Throughout this document, values are a machine-learned model's estimates of what the named functional would produce, not calculations or measurements. Some random noise has been added.

Surrogate HSE06 predicts the neutral-state binding energy for In occupying one Ga site and one As atom in place of a host N atom in adjacent positions in the GaN (P63mc) lattice to be about -0.05 eV.
What does surrogate HSE06 give for the binding energy of a single Ag interstitial next to an interstitial Ag atom in SiGe, ordered as zinc blende (the real alloy is random) (remark: all defects neutral)? about 0.5 eV.
Surrogate HSE06 neutral binding energy (referenced to the two isolated neutral defects, positive if pairing is favoured) for a defect pair in InGaAs2 with interstitial O next to one C atom in place of a host As atom: 0.8 eV.
The relaxed work of separation (cost per unit area of detaching the film, with the impurity on the more favourable face) that surrogate r2SCAN assigns to Co(0001) on rock salt-type TiC(110) with 1.3e15 atoms/cm² of H trapped beneath the film (remark: not checked against measurements) is about 3.30 J/m².
The entry for an interstitial Zr atom in the first coordination shell of Ca at a site normally held by Ti in anatase TiO2 records the surrogate HSE06 neutral-pair binding energy (positive when the pair is more stable than its separate neutral parts) as 5.4 eV.
Estimated pair binding strength (energy by which the neutral pair lies below its separate neutral constituents) for the nearest-neighbour pair of an interstitial Cr atom and the Si-on-O substitution in tetragonal SrTiO3 (surrogate HSE06): about 2.64 eV.
The short answer is that the surrogate HSE06 defect binding energy (pair and separate parts all uncharged, positive means bound) for substitutional Be on the Al site paired with a single Bi atom replacing O at nearest-neighbour distance in rhombohedral LaAlO3 is 2.9 eV.
Surrogate HSE06 defect-defect binding energy for substitutional F on the O site with the S interstitial as its nearest neighbour in rhombohedral LaAlO3 (remark: all defects neutral): about 4.0 eV.
